ML estimates for possibly hypothetical materials (not simulated directly):

Formula, Space group, Case, Theory, Remark, Result
Ta2IrC, P6_3/mmc, (20-21) slab, an ML model of the study of adsorption in HSE06+D4 (starting from r2SCAN's structures), -, energy of adsorption of sulfur from D4-corrected HSE06 -3.24 eV
Ca6Te3AsN, C2/m, -, ML-r2SCAN+rVV10, -, formation enthalpy -1.63 eV atom⁻¹
Na2Sc4Si9ON16, Cm, -, ML-r²SCAN, -, r2SCAN electronic dielectric constant 4.76
orthorhombic BaPd (010)/4H silicon carbide (11-20) stack, -, -, ML-r2SCAN+rVV10, this method failed a lab check, W_sep 1.57 J/m²
Zn0.34In0.24Sn0.23W0.19O1.73 glass, -, -, ML-r2SCAN+rVV10, a learned potential made the glass, ΔE_f -1.85 eV atom⁻¹
YbHgN, P6_3/mmc, -, ML-r²SCAN, -, ω_p 2.85 eV
Rb2NaBP2, C2/m, "rubidium-site vacancy, under the most favorable growth conditions for the defect", ML-r2SCAN+rVV10 with HSE06 band edges, further charges may be stable, defect formation energy E^f for a mid-gap Fermi level 0.91 eV
Ta0.72La0.16Si0.12O2.28 glass, -, -, ML-r²SCAN, a learned potential made the glass, static dielectric constant 16.9
HgS, P3_221, substitutional lithium on the mercury site, "an ML model of the study of a defect (r2SCAN+rVV10, against HSE06's band edges)", further charges may be stable, mid-gap defect formation energy in the most favourable chemical-potential limit 0.49 eV
SrGaO, P4/nmm, (112) slab, ML-r²SCAN, -, electron work function 2.39 eV
"Si-H glass (5 at.% H, balance Si, density 2.286 g/cm³)", -, -, ML-r2SCAN+rVV10, a learned potential made the glass, E-modulus 111 GPa
Al0.56Ta0.44O1.94 glass, -, -, ML-r2SCAN+rVV10, a learned potential made the glass, E-modulus 117 GPa
Ge0.13Si0.28Se0.34S0.25 glass, -, -, ML-r2SCAN+D3, a learned potential made the glass, formation energy E_f -0.36 eV atom⁻¹
Zn2VP3, I-4m2, "(116) surface, from the bulk band edges", ML-r²SCAN, -, ionization potential 5.16 eV
Ba2LaNbO6, Fm-3m, -, ML-r²SCAN, -, formation enthalpy -3.27 eV atom⁻¹
Cmcm TlI(001) on P63/mmc Al5C3N(0001), -, -, ML-r2SCAN+rVV10, this method failed a lab check, W_sep 0.37 J/m²
Rh(111) on Ti-ended Ti5Si3(10−11) (Mn5Si3 structure), -, -, ML-r2SCAN+rVV10, this method failed a lab check, W_sep 5.20 J/m²
Au6Ge2Te, P-62m, -, ML-r²SCAN, -, ω_p 4.65 eV
GdMgPO, R-3m, 300 K, ML-r²SCAN, -, isotopically pure κ_ph 8.5 W/(m·K)
NaSr2AlP3, C2/m, "neutral phosphorus-site vacancy, under phosphorus-rich conditions", ML-r2SCAN+rVV10, -, energy of formation 1.94 eV
YIrC2, P4_1, -, ML-r²SCAN, -, bulk modulus B_0 190 GPa
Ca2TiO4, Imma, "neutral O vacancy, O-rich", ML-r²SCAN, -, energy of formation 6.12 eV
amorphous Si87Ca7Y6 oxynitride with 59% N, -, -, ML-r2SCAN+rVV10, a learned potential made the glass, mass density 3.00 g cm⁻³
AlGaN2 (000-1) covered by CaAu5, -, -, ML-r2SCAN with HSE06 band edges, this method failed a lab check, Schottky barrier Φ_n 2.05 eV
LiMg5Ti12O30, Amm2, -, ML-r²SCAN, -, shear modulus 66 GPa
Zr4Tl3InCu4Si12, C2/m, -, ML-HSE06, -, predicted energy gap 0.00 eV
LiYVWO6, P42/n, (310) surface, an ML model of the study of adsorption in HSE06 (starting from r2SCAN's structures), -, E_ads of OH (HSE06) -1.41 eV
Al0.52La0.26Nb0.22O1.72 glass, -, -, ML-r²SCAN, a learned potential made the glass, static dielectric constant 16.0
cadmium (0001) deposited on yttrium orthoaluminate (100), -, -, ML-r2SCAN+rVV10 with HSE06 band edges, -, Schottky barrier Φ_n 3.03 eV
Ba4Sb6O19, I23, "hydrogen interstitial defect, under the most favorable growth conditions for the defect", ML-r2SCAN with HSE06 band edges, further charges may be stable, defect formation energy E^f for a mid-gap Fermi level -0.78 eV
Y2CuPdO6, I4/m, at 300 K, ML-r²SCAN, -, isotopically pure κ_ph 6.5 W/(m·K)
interface of Si0.6875Ge0.1875Sn0.125 with Si0.5Ge0.375Sn0.125 on a (001) Si0.6875Ge0.3125 substrate, -, -, ML-HSE06 with spin–orbit coupling, this method failed a lab check, band offset VBM(first layer) − VBM(second layer) -0.17 eV